This document contains no calculations or measurements, only machine-learned estimates of what each named method would give. Some random noise has been added.

Based on surrogate r2SCAN, the relaxed work of separation (impurity left on the energetically preferred surface) for the Sn(100)/W2C(111) (ζ-Fe2N structure) interface after the addition of F at a coverage of 0.60 ML (remark: not checked against measurements) is estimated at 0.32 J/m².
What does surrogate r2SCAN give for the relaxed film-substrate work of separation of the Au(111)/rock salt-type KCl(001) junction incorporating 10.3 atoms of S per square nanometre (remark: not checked against measurements)? about 0.1 J/m².
In the surrogate r2SCAN description of the Ir(111)/rutile-type OsO2(110) interface with S at an areal density of 3.3 nm^-2 (remark: not checked against measurements), the work of separation (relaxed, with the impurity staying on whichever surface gives the lower energy) is about 0.81 J/m².
For a system consisting of lithium niobate-type LiTaO3(10-10) covered first with 1/4 ML of O and then with Au(001) (remark: this method failed a lab check: a work of adhesion's change between two substrates), the surrogate r2SCAN+rVV10 relaxed work of adhesion is 1.37 J/m2.
With surrogate r2SCAN, the relaxed separation work for the Mo(110)/polar orthorhombic hafnia-type ZrO2(210) stack with F at an areal density of 2.6 nm^-2 between the layers (remark: not checked against measurements) is 1.41 J/m².
Entry for the Pb(111)-on-CaMoO4(112) (scheelite structure) interface carrying 12.1 atoms/nm² of C (remark: not checked against measurements): surrogate r2SCAN impurity-modified work of separation = about 0.08 J/m².
With surrogate r2SCAN, the interfacial work of separation for an overlayer of Pd(111) on ZnO(10-10) (wurtzite structure) with 4.0 atoms of Mn per square nanometre at the buried interface (remark: not checked against measurements) is 1.85 J/m².
In this work, the interfacial work of separation (both surfaces relaxed, impurity retained by the one that binds it more strongly) for TiN(001) deposited over 0.54 ML of N on N-ended Ta2N(-12-11) (ε-Fe2N structure) (remark: this method has passed no lab check, and failed one on pairs that react) at the surrogate r2SCAN+rVV10 level is 0.5 J/m2.
Surrogate r2SCAN predicts the work of separation after relaxation for Cu(111) on spinel-type MgGa2O4(001) with H impurities at 9.4e14 cm⁻² where the two meet (remark: not checked against measurements) to be 0.33 J/m2.
Checked the surrogate r2SCAN+rVV10 film-substrate work of separation (including relaxation, with the impurity remaining on the surface where it is more stable) for the Nb(110)/Ta-ended Ta2B(001) (CuAl2 structure) interface with 4.5 atoms/nm² of Cl (remark: this method has passed no lab check, and failed one on pairs that react) and got 1.9 J/m2.
Within the surrogate r2SCAN+rVV10 approximation, the relaxed interfacial work of separation for the Sn(100)/CoSi2(111) (fluorite structure) junction incorporating N at a dose of 2.5e14 cm^-2 (remark: this method has passed no lab check, and failed one on pairs that react) takes the value about 1.7 J/m².
Here the relaxed work of separation (impurity left on the energetically preferred surface) for W(110)/rock salt-type ZrN(001) with 6.0e14 C atoms per square centimetre between film and substrate (remark: not checked against measurements) is given by surrogate r2SCAN as 2.67 J/m².
Using surrogate r2SCAN, we find that the separation energy per unit area (after relaxation, impurity kept on the side that minimizes the energy) for Ni(111)/rock salt-type VN(110) with 8.4e14 F atoms per square centimetre between film and substrate (remark: not checked against measurements) is about 0.0 J/m2.
The surrogate r2SCAN prediction for the film-substrate work of separation (including relaxation, with the impurity remaining on the surface where it is more stable) of Al-ended 211 MAX-type V2AlC(0001) covered first with 4.6e14 atoms/cm² of H and then with TiN(001) (remark: not checked against measurements) is about 0.7 J/m2.
